Properties predicted by machine learning for materials that may not exist (not calculations).

Calculations on orthorhombic BaSrScWO₅N (Imm2) with ML-r²SCAN yield a formation enthalpy of -2.90 eV per atom. Calculations on non-crystalline SiAlON (30.3 at.% Si, 6.2 at.% Al, 50.8 at.% O and 12.7 at.% N) with ML-r²SCAN with HSE06's shift (remark: a learned potential made the glass; this method failed a lab check) yield an estimated Tauc gap of 5.92 eV. Calculations on orthorhombic Au₆Cu₅In (Cmmm) with ML-r²SCAN yield a plasma energy ħω_p of 7.82 eV. Calculations on the rhombohedral La₃Co₇Ni₂ (011̄5) surface (R3̄m) with ML-r²SCAN yield a γ_surf of 1.32 J/m^2. Calculations on the tetragonal CsRbS (001) surface (P4/nmm) with ML-r²SCAN yield a γ_surf of 0.13 J/m^2. With ML-r²SCANh, we obtain for orthorhombic Pt₂SnO₆ (Pnnm) (remark: without LO-TO splitting) a maximum zone-center phonon frequency (no LO-TO splitting) of 744 cm^-1. Calculations on Mo on Cu's site in Cu3AsS4 (Pmn21) with ML-r²SCAN with HSE06 band edges (remark: further charges may be stable) yield a (0/−1) charge transition level above the VBM of 0.74 eV. Calculations on triclinic Cs₃K₃Cd₂N₂O₁₀ (P1̄) with ML-r²SCAN yield a r2SCAN high-frequency relative permittivity of 2.78. Calculations on an In₀.₉₃₇₅Al₀.₀₆₂₅As₀.₁₂₅P₀.₈₇₅/In₀.₁₂₅Al₀.₈₇₅As₀.₅Sb₀.₅ heterostructure (substrate: InP(001)) with ML-HSE06 + SOC (remark: this method failed a lab check) yield a band offset CBM(In₀.₁₂₅Al₀.₈₇₅As₀.₅Sb₀.₅) − CBM(In₀.₉₃₇₅Al₀.₀₆₂₅As₀.₁₂₅P₀.₈₇₅) of 0.64 eV. Calculations on amorphous As29Ga14Ge12Te45 with ML-r²SCAN+D3 (remark: a learned potential made the glass) yield a formation energy E_f of -0.03 eV per atom. Calculations on the orthorhombic ZrFe₅Ge (100) surface (Pmma) with ML-r²SCAN yield a work function φ of 4.30 eV. Calculations on the monoclinic Ba₂NiH₄ (102̄) surface (P2₁/c) with ML-r²SCAN+rVV10 yield a VBM depth below vacuum of 2.45 eV. Calculations on a-Cu-Al-C (32 at.% Al and 14 at.% C, balance Cu, 2.604 g/cm3) with ML-r²SCAN+rVV10 (remark: a learned potential made the glass) yield a ΔE_f of 0.19 eV per atom. With ML-r²SCAN+rVV10 with HSE06 band edges, we obtain for the bismuth self-interstitial in monoclinic BiAl₃Te₆ (Cm) (in the growth that favours it most) (remark: further charges may be stable) a formation energy with the Fermi level at midgap of 1.20 eV. With ML-HSE06, we obtain for monoclinic BFeTeO₆ (C2) an estimated energy band gap of 3.45 eV. Calculations on the (010) surface of NaSc4AlO8 (Cmmm) with ML-r²SCAN yield a γ_surf of 0.92 J/m^2.